Estimates for ideal, clean interfaces

film of anti-ThCr2Si2-type La$_{2}$BiO$_{2}$(103) on tetragonal MnIr(101) / ML-predicted r²SCAN+rVV10 / work of separation 1.8 J/m²
film of α-Co$_{2}$Si(101) on CsCl-type HoRh(110) / ML-predicted r²SCAN+rVV10 / work of separation 3.6 J/m²
Al(111) on Sr-ended SrVO3(001) (cubic perovskite structure) / ML-predicted r²SCAN+rVV10 (remark: this method has passed no lab check, and failed one on pairs that react) / work of separation 0.9 J/m²
film of α-Ta(111) on H-phase Ti$_{2}$AlN(0001) / ML-predicted r²SCAN+rVV10 / work of separation 4.3 J/m²
film of orthorhombic CuSe$_{2}$(001) on hexagonal Pm(0001) / ML-predicted r²SCAN+rVV10 / work of separation 3.3 J/m²
film of body-centered cubic Nb(110) on orthorhombic OsP$_{2}$(101) / ML-predicted r²SCAN+rVV10 (remark: this method failed a lab check: work of separation) / work of separation 4.4 J/m²
film of hexagonal Zr(10-10) on orthorhombic Al$_{2}$TiO$_{5}$(010) / ML-predicted r²SCAN+rVV10 (remark: this method failed a lab check: work of separation) / work of separation 2.3 J/m²
P-6m2 WN(0001) on P4/mmm TaRu(110) / ML-predicted r²SCAN+rVV10 / work of separation 6.1 J/m²
P4/mmm BaNb4O6(001) on P6/mmm YSi2(11-20) / ML-predicted r²SCAN+rVV10 / work of separation 1.2 J/m²
film of hexagonal TaSi$_{2}$(0001) on B2 ThTe(111) / ML-predicted r²SCAN+rVV10 / work of separation 2.6 J/m²
film of orthorhombic Ru$_{5}$Si$_{3}$(100) on cubic YP(100) / ML-predicted r²SCAN+rVV10 / work of separation 2.5 J/m²
film of face-centered cubic Pt(111) on cubic LaPb$_{3}$(100) / ML-predicted r²SCAN+rVV10 / work of separation 3.4 J/m²
film of rhombohedral NiS(11-20) on CaCu5-type ThIr$_{5}$(10-10) / ML-predicted r²SCAN+rVV10 / work of separation 3.1 J/m²
film of tetragonal TeO$_{2}$(101) on hexagonal BeO(11-20) / ML-predicted r²SCAN+rVV10 / work of separation 0.8 J/m²
PbO(001)/CuPd(110) interface / ML-predicted r²SCAN+rVV10 (remark: this method failed a lab check: a work of adhesion's change between two substrates) / work of separation 1.1 J/m²
film of cubic BaMoO$_{3}$(100) on α-Ga(111) / ML-predicted r²SCAN+rVV10 / work of separation 1.5 J/m²
film of tetragonal TiSb$_{2}$(112) on hexagonal CaIn$_{2}$P$_{2}$(0001) / ML-predicted r²SCAN+rVV10 (remark: this method failed a lab check: work of separation) / work of separation 1.6 J/m²
film of tetragonal SrGa$_{4}$(112) on monoclinic BiSe$_{2}$(100) / ML-predicted r²SCAN+rVV10 (remark: this method failed a lab check: work of separation) / work of separation 1.1 J/m²
CoO-terminated PtCoO$_{2}$(01−11)/Pb(111) interface / ML-predicted r²SCAN+rVV10 (remark: this method has passed no lab check, and failed one on pairs that react) / work of separation 1.7 J/m²
P63/mmc Mg(0001) on I4/mcm Co2B(211) / ML-predicted r²SCAN+rVV10 / work of separation 2.8 J/m²
P-62m Pd2Si(10-10) on P6/mmm TaB2(0001) / ML-predicted r²SCAN+rVV10 / work of separation 4.1 J/m²
film of cubic HfN(100) on orthorhombic Hf$_{3}$AlN(010) / ML-predicted r²SCAN+rVV10 / work of separation 2.8 J/m²
film of cubic CaF$_{2}$(111) on rhombohedral TlSbTe$_{2}$(0001) / ML-predicted r²SCAN+rVV10 / work of separation 0.2 J/m²
film of cubic YMg(100) on orthorhombic Ir$_{3}$Si$_{4}$(100) / ML-predicted r²SCAN+rVV10 / work of separation 3.9 J/m²